According to ML-DFT (r2SCAN), Sc$_{2}$InCu$_{2}$Ag$_{3}$Sn$_{2}$Rh$_{2}$ (F$\bar{4}$3m, cubic) has a ħω_p of 4.61 eV. According to ML-DFT (r2SCAN), MoFeSb$_{2}$ (I$\bar{4}$m2, tetragonal) has a ħω_p of 2.63 eV. According to ML-DFT (r2SCAN), CaYZnGa (F-43m) has a ħω_p of 4.02 eV. According to ML-DFT (r2SCAN), Mg$_{15}$Re$_{4}$W$_{2}$ (Cm, monoclinic) has a ħω_p of 2.69 eV. According to ML-DFT (r2SCAN), B$_{2}$CuIn (I4/mmm, tetragonal) has an unscreened plasma frequency ω$_{p}$ from the r²SCAN functional of 6.33 eV. According to ML-DFT (r2SCAN), Y$_{4}$Ga$_{12}$Ge (Im$\bar{3}$m, cubic) has a ħω_p of 4.57 eV. At the ML-DFT (r2SCAN) level, FeNi2P (Pnma) shows a ħω_p of 2.58 eV. At the ML-DFT (r2SCAN) level, MgZr5Sn3 (P63/mcm) shows a ħω_p of 2.79 eV. At the ML-DFT (r2SCAN) level, Ti$_{3}$Sn$_{12}$C$_{4}$Se (R3m, rhombohedral) shows a ħω_p of 3.47 eV. At the ML-DFT (r2SCAN) level, ScHfPt$_{6}$ (Fm$\bar{3}$m, cubic) shows a ħω_p of 4.20 eV. At the ML-DFT (r2SCAN) level, BaYZn$_{10}$ (Pmmm, orthorhombic) shows a ħω_p of 4.70 eV. At the ML-DFT (r2SCAN) level, PrSc$_{3}$Fe$_{4}$Co$_{12}$Te (C2, monoclinic) shows a ħω_p of 2.55 eV.